Within ML-r2SCAN meta-GGA, monoclinic Ca2Au7Mg3 [P2/m, #10] is found to have an interband ε2 (1 eV) of 31.0. Zr2Ti4AgAu [C2] was studied in ML-r2SCAN meta-GGA, where its interband ε2 (1 eV) equals 47.4. tetragonal SrAl2Cu3As2Pd [I-4m2, #119] was studied in ML-r2SCAN meta-GGA, where its interband ε2 (1 eV) equals 17.8. tetragonal BaSr2GeN [P4/mmm, #123] was studied in ML-r²SCAN+rVV10, where its interband ε2 (1 eV) equals 6.1. orthorhombic MgPd5Zn6 [Immm, #71] was studied in ML-r2SCAN meta-GGA, where its interband ε2 (1 eV) equals 25.8. trigonal YCu6Ge12Pd8Rh2 [P-3m1, #164] was studied in ML-r2SCAN meta-GGA, where its interband ε2 (1 eV) equals 40.8. Hf2CuMn8 [Cmmm] was studied in ML-r2SCAN meta-GGA, where its interband ε2 (1 eV) equals 41.8. Within ML-r2SCAN meta-GGA, rhombohedral Ba2MgZn16 [R3m, #160] is found to have an interband ε2 (1 eV) of 51.4.